ML estimates (not first-principles results).

Calculations on BaLa₄CoSi₇O₂₃ in C2/m with ML-r2SCAN and PBEsol+U yield a strongest infrared line of 943 cm-1.
Calculations on SnMo₅O₁₆ in P2 with ML-r2SCAN+U and HSE06 yield a strongest infrared line of 626 cm-1.
With ML-r2SCAN+rVV10 and r2SCAN, we obtain for BaF3 in Pnma a strongest infrared line of 178 cm-1.
Calculations on Ho₂C₂O₇ in C2/m with ML-r2SCAN meta-GGA yield a strongest infrared line of 1500 cm-1.